* FeIr3 (P4/mmm), (101) surface: ML-r²SCAN+rVV10 surface energy σ 3.13 J m-2
* GaSeBr (Cm): ML-r²SCAN+rVV10 shear modulus G 12.7 GPa
* junction between InxGa1−xP (x = 0.875) and Al0.125Ga0.875As0.625P0.375 (substrate: InP(001)): ML-HSE06+SOC (remark: this method failed a lab check) CBM of Al0.125Ga0.875As0.625P0.375 relative to In0.875Ga0.125P 0.16 eV
* hexagonal VIrAl2 (P6/mmm): ML-r2SCAN estimated band gap 0.00 eV